PdNi11ZnTiCaSr (space group Pm) by ML-DFT (r2SCAN) => Drude plasma energy ħΩ_p 2.67 eV
Pu4Cl5F4 (space group I4/m) by ML-r2SCAN+U => Drude plasma energy ħΩ_p 0.41 eV
Y6Ag2In (space group Immm) by ML-DFT (r2SCAN) => Drude plasma energy ħΩ_p 1.48 eV
Ba2Ni6GeSb (space group C2/m) by ML-DFT (r2SCAN) => Drude plasma energy ħΩ_p 2.34 eV
TiMn3N3 (space group Pm-3m) by ML-DFT (r2SCAN) => Drude plasma energy ħΩ_p 3.84 eV
Ca5Au3 (space group P63/mcm) by ML-DFT (r2SCAN) => Drude plasma energy ħΩ_p 2.87 eV
Pt8PdCo3Fe3Cr (space group I4/mmm) by ML-DFT (r2SCAN) => Drude plasma energy ħΩ_p 4.90 eV
Ag11TaY3 (space group P4/mmm) by ML-DFT (r2SCAN) => Drude plasma energy ħΩ_p 3.56 eV
Tl11Cd2Zn5 (space group Amm2) by ML-DFT (r2SCAN) => Drude plasma energy ħΩ_p 5.06 eV
Al4Ga2TePd3Rh2 (space group P3m1) by ML-DFT (r2SCAN) => Drude plasma energy ħΩ_p 4.75 eV
Zn3Ir2Sc2Si (space group Cm) by ML-DFT (r2SCAN) => Drude plasma energy ħΩ_p 4.10 eV
Nb2Ba3Te7 (space group I4/mmm) by ML-DFT (r2SCAN) => plasma energy ħω_p (r2SCAN) 2.62 eV